O9 Pb3 W1 Yb2 (P6₃/mmc); ML-HSE06; ε_∞ 5.0
KLiSe (P4/nmm); ML-HSE06; ε_∞ 3.7
O7 Pa2 Th1 (R-3m); ML-HSE06; ε_∞ 4.8
Hf2Sc6Zn4Si9O35 (C2/m); ML-HSE06; ε_∞ 3.2
Br1 Co2 F7 Ge2 (Pnnm); ML-r²SCAN; ε_∞ 3.0
Mo2Ge4O7(SbO4)4 (P21/m); ML-r²SCAN+U and HSE06; ε_∞ 3.8
Ag1 In1 Li2 Se3 (Cmcm); ML-r²SCAN and r²SCAN+rVV10; ε_∞ 6.1
GaAl3Ge2SbAs3 (R3m); ML-r²SCANh; ε_∞ 10
HfOSe (P213); ML-r²SCAN; ε_∞ 7.5
PbBiF5 (C2/c); ML-HSE06; ε_∞ 3.1
As2 Mg1 Sn1 (I-42d); ML-HSE06; ε_∞ 9
B1 Rb3 Te3 (P2₁/c); ML-HSE06; ε_∞ 4.1